Approximate values: calculated results with some random noise added.

The approximate r2SCAN data give the barrier to long-range migration in three dimensions for migration of the Ga interstitial in bixbyite diindium trioxide (+3 charge state) as about 1.1 eV.
For reference, the approximate r2SCAN E<sub>m</sub> in the (0 0 1) plane for migration of the Ag interstitial in 4H-carborundum (+1 charge state) is 0.06 eV.
For the barrier to long-range migration in three dimensions of Zn-vacancy-assisted migration of Zn-site Ni in ZnSe (zinc monoselenide) (-2 charge state, unpaired electrons: 2), approximate r2SCAN yields 1.15 eV.
Modelling migration of the Ti interstitial in zircon-type ZrSiO<sub>4</sub> (+4 charge state) (remark: In r2SCAN a form with the displaced host atom further from the guest, or the host further rearranged, lies up to 0.6 eV below the lowest compact form) with approximate HSE06, one finds that the barrier to migration in the [0 0 1] direction is 1.0 eV.
In the approximate HSE06 description of C migration by the vacancy mechanism in SrTiO3 (I4/mcm, tetragonal, on O's site, paired with a vacancy of O, charge 0), the barrier to long-range migration in three dimensions is 2.46 eV.
In approximate r2SCAN, the barrier to long-range migration in three dimensions associated with migration of the Ga interstitial in MgO (magnesium monoxide) (+1 charge state) is 1.84 eV.
The barrier to long-range migration in three dimensions obtained with approximate r2SCAN for Ni migration by the interstitial mechanism in In2O3 (Ia-3, bixbyite, charge +2, unpaired electrons: 2) is 1.43 eV.
Note that the approximate r2SCAN barrier to migration in the [0 1 0] direction for N migration by the interstitial mechanism in Al2O3 (C2/m, θ-phase, charge -3) is 1.18 eV.
Method: approximate r2SCAN; property: E<sub>m</sub> in the (0 0 1) plane; structure: migration of the Al interstitial in bulk 2H-tungsten(IV) sulfide (+1 charge state) (remark: r2SCAN's barrier changed by -0.12 eV from the smaller supercell to the larger, so it may not be converged in the cell's size); value: about 1.3 eV.
Entry for Zn migration by the interstitial mechanism in YF3 (Pnma, orthorhombic, charge 0): approximate r2SCAN barrier to migration in the [0 1 0] direction = 0.7 eV.
